Surrogate-model predictions

Within ML-estimated HSE06, the scandium–manganese complex (Sc_Zn–Mn_i) in InGaZnO4 in No. 10 (an ordered alloy) is found to have a binding energy ((Sc_Zn–Mn_i) (q = +4) formed from Sc_Zn (q = +1) + Mn_i (q = +3), energy released on pairing) of -1.09 eV.

Within estimated HSE06, Ca on Al's site next to interstitial C in wurtzite AlN in P63mc is found to have a binding energy ((Ca_Al–C_i) (q = 0) formed from Ca_Al (q = -1) + C_i (q = +1), energy released on pairing) of 1.12 eV.